Machine-learning estimates, not calculations

P6/mmm YGa2(11-20) on top of P63/mmc Ta2AlC(0001) was studied in surrogate r2SCAN+rVV10, where its work of separation equals 3.8 J/m².
Within surrogate r2SCAN+rVV10, P4/nmm PrOI(001) on Fm-3m Rb2O(111) is found to have a work of separation of 0.2 J/m².
Fm-3m GeTe(110) on top of P4/nmm PbClF(001) was studied in surrogate r2SCAN+rVV10, where its work of separation equals 0.4 J/m².
Within surrogate r2SCAN+rVV10, I-42d CuBS2(110) on top of P21/c CaTiSiO5(100) is found to have a work of separation of 0.5 J/m².
I41/amd YSi2(103) on top of Pnma BiCuS2(001) was studied in surrogate r2SCAN+rVV10 (remark: this method failed a lab check: work of separation), where its work of separation equals 1 J/m².
I4/m Nb4N5(100) on top of Cmcm YSi(111) was studied in surrogate r2SCAN+rVV10, where its work of separation equals 2.1 J/m².
Within surrogate r2SCAN+rVV10, R-3m MoB2(10-11) on top of Im-3m Na(110) is found to have a work of separation of 1.9 J/m².
Within surrogate r2SCAN+rVV10, Fm-3m Ag(100) on Immm Sr2PdO3(001) (remark: this method failed a lab check: work of separation) is found to have a work of separation of 0.7 J/m².
Within surrogate r2SCAN+rVV10, I-4 Cu2ZnSnS4(100) on I41/a CaMoO4(001) is found to have a work of separation of 0.4 J/m².
P63/mmc Ho(0001) on top of P63/mmc Ti(10-10) was studied in surrogate r2SCAN+rVV10, where its work of separation equals 3.2 J/m².
Within surrogate r2SCAN+rVV10, Pm-3n V3Si(111) on top of Pm-3m HfIr3(111) is found to have a work of separation of 4.9 J/m².
Within surrogate r2SCAN+rVV10, Fdd2 Y3Ge5(010) on top of I4/mmm Ba2ZrO4(110) (remark: this method failed a lab check: work of separation) is found to have a work of separation of 1.4 J/m².
Within surrogate r2SCAN+rVV10, P6/mmm LaZn5(0001) on P-31m Ta2N(0001) is found to have a work of separation of 4.4 J/m².
Within surrogate r2SCAN+rVV10, P6/mmm YCo5(10-10) on top of Cmcm LaRh(010) is found to have a work of separation of 2.8 J/m².
Within surrogate r2SCAN+rVV10, Ag(001)/Ca-terminated CaTiO3(010) (remark: this method failed a lab check: a work of adhesion's change between two substrates) is found to have a work of separation of 0.7 J/m².
Within surrogate r2SCAN+rVV10, Pm-3n V3Sn(110) on top of C2/m Nb2Se(001) is found to have a work of separation of 3 J/m².